Approximate values from a learned model (not simulated directly):

LaPd5–H-terminated diamond(111) interface by ML-r2SCAN with HSE06 band edges (remark: this method failed a lab check) → barrier height Φ_Bn 3.80 eV
ScB12–ZnO(0001) interface by ML-r2SCAN with HSE06 band edges (remark: this method failed a lab check) → barrier height Φ_Bn -0.83 eV